Surrogate-model predictions

formula & case & theory & remark & acceptor level (0/-) above Ev [eV] \\
\hline
4H-silicon carbide & O at the C position complexed with Cl at the C position & surrogate HSE06 & shallow levels aren't counted & 2.83 \\